Output of a DFT surrogate for possibly hypothetical materials (not first-principles results):

When Ni on Zn's site in ZnTa2O6 (P42/mnm) is calculated with ML-r²SCAN with HSE06 band edges (remark: further charges may be stable), the E(0/+1) - E_VBM is 1.06 eV.
When Ca2NiSnO6 (C2/m, No. 12) is calculated with ML-hybrid DFT (HSE06), the estimated energy gap is 2.09 eV.
When an isolated Mn solute atom in Al (R-3m, No. 166) is calculated with ML-r²SCAN+rVV10, the solution energy relative to the elemental solute is -0.43 eV.
When Si (001) with a LaPt5 overlayer, with Be segregated at the interface is calculated with ML-DFT (r2SCAN), the interfacial energy is -0.59 J m⁻².
When single-layer BiOCl contacted by Sn (100) is calculated with ML-r²SCAN+rVV10 with HSE06 band edges (remark: this method failed a lab check), the n-type SBH is -0.23 eV.
We ran ML-r²SCAN+rVV10 with HSE06 band edges on ZnCr2O4 (100) with a 4H SiC (10-10) overlayer and found that its valence-band offset (film minus the substrate) is 0.99 eV.
When a GaAsP (P fraction 0.375)/InAsP (P fraction 0.75) heterostructure (substrate: InP(110)) is calculated with ML-HSE06 + spin-orbit coupling (remark: this method failed a lab check), the valence-band offset (first layer minus the second layer) is 0.31 eV.
When an isolated Ca solute atom in Pd is calculated with ML-DFT (r2SCAN), the solution energy relative to the elemental solute is -1.88 eV.
When the (010) surface of MgCd3S4 (Pmn21) is calculated with ML-DFT (r2SCAN), the ionization potential (IP) is 6.46 eV.
We ran ML-r²SCAN+U on Be4Zn2Mo3HO14 (P4_12_12, No. 92) and found that its shear modulus is 83 GPa.
We ran ML-hybrid DFT (HSE06) on V2FeNiSn2 (I-42d, No. 122) and found that its high-frequency dielectric constant is 25.5.
We ran ML-DFT (r2SCAN) on LiBGeSe4(010) (I222, No. 23) and found that its ionization potential (IP) is 5.96 eV.
We ran ML-r²SCAN+rVV10 on SrCa5InSb4P (P4mm, No. 99) (remark: without LO-TO splitting) and found that its ω_max(Γ) is 283 cm⁻¹.
We ran ML-DFT (r2SCAN) on the (110) surface of Nb2RhB2 (P4/mnc) and found that its specific surface energy is 2.91 J m⁻².
When 6H-SiC (000-1) with a PdCu3 overlayer is calculated with ML-r²SCAN with HSE06 band edges (remark: this method failed a lab check), the n-type SBH is 1.07 eV.
When the (101) surface of LiHf3N4 (I4/mmm) is calculated with ML-DFT (r2SCAN), the specific surface energy is 1.87 J m⁻².
We ran ML-DFT (r2SCAN) on Ti2TaMn3 (P4/mmm, No. 123) and found that its shear modulus is 80 GPa.
We ran ML-r²SCAN with HSE06's shift on amorphous Ge19Te49Se32 (remark: a learned potential made the glass; this method failed a lab check) and found that its estimated Tauc optical gap is 0.90 eV.
When the (110) surface of Y3AlNiN (P-42m) is calculated with ML-DFT (r2SCAN), the E_vac − E_F is 2.96 eV.
We ran ML-hybrid DFT (HSE06) on ordered Ba0.5Sr0.5As2O6 (C2, No. 5) and found that its estimated energy gap is 5.35 eV.
We ran ML-DFT (r2SCAN) on the (102) surface of Al2BiSb (I-42d) (from the bulk band edges) and found that its ionization potential (IP) is 4.80 eV.
When Ag2Ni2TeO6 (C2/m, No. 12) is calculated with ML-r²SCAN and HSE06, the static ε_r is 7.3.
We ran ML-r²SCAN+rVV10 on RbCdP (P4/nmm, No. 129) and found that its conduction-band effective mass is 0.182 m_0.
When palladium incorporated on the aluminum sublattice in MgAlPSe (R3m, No. 160) (under the most favorable growth conditions for the defect) is calculated with ML-r²SCAN+rVV10 with HSE06 band edges (remark: further charges may be stable), the energy of defect formation with the Fermi level at the gap centre is 2.95 eV.